{"compound": "Na2CuV2O4Cl6·2H2O", "space_group": "No. 14", "system": "(11-1) face, from the bulk band edges", "method": "ML-HSE", "ionization energy [eV]": 7.85}
{"compound": "AgYSrSeS2", "space_group": "No. 63", "system": "(130) face, from the bulk band edges", "method": "ML-r2SCAN+rVV10", "ionization energy [eV]": 4.62}
{"compound": "hashemite (CrBaO4)", "system": "(210) face, from the bulk band edges", "method": "ML-r²SCAN", "ionization energy [eV]": 7.91}
{"compound": "Y2ZnAs2Se", "space_group": "R-3m", "system": "(10-17) surface, from the bulk band edges", "method": "ML-HSE", "ionization energy [eV]": 4.60}
{"compound": "PuPaCd2O8", "space_group": "No. 65", "system": "(010) face, from the bulk band edges", "method": "ML-r2SCAN+U", "ionization energy [eV]": 6.98}
{"compound": "P2SeTe2", "space_group": "No. 14", "system": "(100) face, from the bulk band edges", "method": "ML-r2SCAN+rVV10", "ionization energy [eV]": 5.06}
{"compound": "Ge2NH", "space_group": "No. 166", "system": "(0001) face, from the bulk band edges", "method": "ML-r²SCAN", "ionization energy [eV]": 3.85}
{"compound": "CdZr4(VO4)6", "space_group": "R-3", "system": "(01-15) surface, from the bulk band edges", "method": "ML-HSE", "ionization energy [eV]": 9.22}
{"compound": "C11H10Br2O3", "space_group": "P21", "system": "(100) surface, from the bulk band edges", "method": "ML-HSE", "ionization energy [eV]": 6.14}
{"compound": "InHf2SbS6", "space_group": "No. 82", "system": "(121) face, from the bulk band edges", "method": "ML-r2SCAN+rVV10", "ionization energy [eV]": 5.44}
{"compound": "Sc2Mn5AlFe5CoO19", "space_group": "R3", "system": "(10-17) surface, from the bulk band edges", "method": "ML-HSE", "ionization energy [eV]": 5.81}
{"compound": "Bi2Be2Si4O13", "space_group": "No. 11", "system": "(10-1) face, from the bulk band edges", "method": "ML-r2SCAN+U", "ionization energy [eV]": 7.10}